Machine-learning estimates, not calculations

formula  symmetry  case  functional  result
h-BN  -  Ta-on-B substitution directly beside a single C atom replacing N  estimated HSE06  binding energy (attraction positive) for C_N(0) + Ta_B(+1) → C_N–Ta_B(+1) 3.03 eV
2H-WSe2  P63/mmc  nearest-neighbor pair of a H interstitial and In at a W site  ML-estimated HSE06  complex binding energy with E_F at mid-gap 0.99 eV
zinc-blende InP  F-43m  C substituting for In and Ga at a site normally held by P side by side  ML-predicted HSE06  energy released by the reaction C_In(+1) + Ga_P(+2) → C_In–Ga_P(+3) 1.26 eV
zinc-blende GaAs  -  Ga atom occupying an As site beside Cl substituting for As  surrogate HSE06  binding energy, neutral complex from neutral partners 2.09 eV
orthorhombic Si2N2O  -  Nb substituting for Si paired with Te replacing a N atom  ML-predicted HSE06  Fermi-level-dependent binding energy at mid-gap 0.84 eV
zinc-blende BAs  -  Sn on B's site next to interstitial H  ML-predicted HSE06  binding energy (positive if they attract) (Fermi level at mid-gap) 0.77 eV
ferroelectric orthorhombic HfO2  -  As_Hf-Cd_Hf pair  ML-HSE06  pair binding energy for a Fermi level at the conduction band's bottom -0.47 eV
4H-SiC  P63mc  As atom occupying a Si site next to a Se atom occupying a Si site  estimated HSE06  binding energy (positive if they attract) (As_Si(+1) + Se_Si(0) + 2 e⁻ → As_Si–Se_Si(-1)) 0.33 eV